C5H5NOS (space group No. 33) by ML-DFT-HSE06 → estimated band gap E_g 3.9 eV